| formula | symmetry | system | functional | conduction-band effective mass [mₑ] |
|---|---|---|---|---|
| Na2SrBiH | P1 | - | ML-r2SCAN+rVV10 | 0.37 |
| Sb14H12Cl3N5Os | C2/c | - | ML-r2SCAN+rVV10 | 0.67 |
| Al5IrGe3O15 | P21/m | carriers: both | ML-HSE06 with spin-orbit coupling where it matters, over all directions | 0.44 |
| CdGe3PbSe4S4 | I-4 | - | ML-r²SCAN | 0.91 |
| PdTiO4 | I41md | - | ML-r²SCAN | 1.01 |
| Cs4Te3SeS2 | P1 | - | ML-r2SCAN+rVV10 | 0.54 |
| K3Ga2Sb3 | C2/c | - | ML-r2SCAN+rVV10 | 0.51 |
| Ba3BiRhO6 | R-3c | - | ML-r²SCAN | 2.49 |
| Mg2Lu2O5 | Ima2 | - | ML-r²SCAN | 0.45 |
| Ca11Al6CuPd2O25 | Pmm2 | - | ML-r²SCAN | 3.4 |
| Mg4Zn2Cu2SnSe9 | C2 | - | ML-HSE06 with spin-orbit coupling where it matters, over all directions | 0.198 |
| Tl2(SeH)Br | P21/m | - | ML-r2SCAN+rVV10 | 0.30 |